Values estimated by a neural network for materials that may not exist (not simulated directly).

We ran ML-r2SCAN+rVV10 shifted to the HSE06 gap on Sc₂CeCs₃Se₆ (C2/m) and found that its long-wavelength refractive-index anisotropy is 0.081.

We ran ML-r2SCAN on GaCuF₄ (P4̄2c) and found that its Froehlich coupling parameter of the electron polaron is 3.8.